Estimates, from a fitted model

# ML-estimated bandgap [eV]; ML-estimated total thermal conductivity [W/(m K)]; ML-estimated melting point [K]; ML-estimated bulk modulus [GPa]
BaI4O12Pb is 3.76 0.88 871 36
P3YZn3 is 0.81 4.01 1530 74
Fe1.6Sc0.4O3 is 1.98 7.5 1775 200
Ga2HgTe0.4S3.6 is 2.52 1.10 1241 47
InHg4As3.02Br2.98 is 1.69 0.51 667 27
KSbSe4Sn is 1.49 0.68 811 18
InPSeSn is 0.65 3.46 1000 40
Bi2BrCl4GaTe2 is 1.49 0.486 663 25
Ca0.9995Pt0.0005O is 6.77 28.1 3130 110
Cs2Te0.96Se0.04I2Br4 is 1.79 0.384 850 14
LiMgV0.94P0.06O4 is 3.42 3.73 1436 90
Se0.72MoS1.28 is 1.80 38.4 1503 52
LiBi0.05Sb0.95S2 is 1.29 1.44 912 31
Cl3Hg3Sb2Tl is 1.70 0.56 578 27
Ba1.2Ca1.8GaSb3 is 0.51 1.06 1390 37
AlSr2Te4 is 1.13 1.45 1261 30